Learned estimates of DFT results (not first-principles results)

formula, symmetry, theory, remark, ω_max(Γ) [1/cm]
Sr3ScRhO6, R-3c, ML-DFT-r2SCAN, without LO-TO splitting, 607
potassium technetium nitride K₃TcN₃, P2₁/c, ML-DFT-r2SCAN, without LO-TO splitting, 975
La₃SnTe₂As₂S₆, P-62m, ML-HSEsol, without LO-TO splitting, 335
TiNiSb, F-43m, ML-DFT-r2SCAN, without LO-TO splitting, 225